Estimated by a model fitted to DFT

We ran ML-estimated HSE06 on Ca on Si's site next to Se on O's site in alpha-quartz SiO2 and found that its neutral binding energy is 3.86 eV.
We ran ML-HSE06 on a nearest-neighbor pair of tin on the silicon site and an indium atom occupying a silicon site in zinc-blende SiGe [F-43m] (an ordered alloy) and found that its binding energy in the neutral charge state is -0.08 eV.
When nitrogen at an oxygen site paired with strontium in place of one gallium atom in β-Ga2O3 is calculated with ML-HSE06 (remark: shallow levels aren't counted), the ε(-1/-2) − E_V is 3.07 eV.
When selenium in place of one carbon atom next to interstitial carbon in 4H-SiC is calculated with estimated HSE06, the energy gain upon Se_C(+2) + C_i(0) → Se_C–C_i(+2) is -0.25 eV.
When migration of interstitial Co in BN [P63/mmc] (hexagonal, charge -1) is calculated with estimated r2SCAN, the kinetic barrier to long-range diffusion is 0.23 eV.
We ran surrogate HSE06 on substitutional Mn on the Mg sublattice diffusing with a Mg vacancy [0] in MgO [Fm-3m] (rock-salt) and found that its hopping barrier for long-range diffusion is 2.71 eV.
When Ca on Hf's site next to interstitial N in m-HfO2 is calculated with ML-predicted HSE06, the binding energy (positive if they attract) (Fermi level at the conduction band's bottom) is -0.92 eV.
When copper migration by the interstitial mechanism in CaF2 [Fm-3m] (fluorite-type, charge 0) is calculated with surrogate r2SCAN, the migration barrier is 1.09 eV.
We ran estimated DFT (r2SCAN) on diffusion of interstitial vanadium in rhombohedral lithium metatantalate (doubly positive) and found that its migration barrier is 2.3 eV.
We ran estimated r²SCAN on vanadium interstitial migration in Sc2O3 [Ia-3] (bixbyite, charge state +2) and found that its migration barrier is 2.33 eV.
We ran estimated HSE06 on Ga on O's site next to Li on In's site in bixbyite In2O3 [Ia-3] and found that its pair binding energy at total charge +1 is 4.1 eV.
When Nb substituting for Al and the O interstitial side by side in α-Al2O3 is calculated with ML-estimated HSE06, the energy released by the reaction Nb_Al(+1) + O_i(-2) → Nb_Al–O_i(-1) is 2.16 eV.
When the +3 state of Br(i) in GeO2 [P3121] (α-quartz) is calculated with surrogate r2SCAN, the rate-limiting migration barrier is 1.21 eV.
We ran ML-HSE06 on Si on Zn's site next to Ta on Zn's site in zinc-blende ZnS and found that its complex binding energy for total charge +1 is 0.42 eV.
When vacancy-assisted Ta on Be sites (with V_Be) with charge +1 in BeO (wurtzite) is calculated with ML-predicted r2SCAN, the migration enthalpy is 2.61 eV.
When Ga on P's site next to Ge on In's site in ZB InP is calculated with ML-estimated HSE06, the binding energy (positive if they attract) (Ga_P(-2) + Ge_In(+1) → Ga_P–Ge_In(-1)) is 1.08 eV.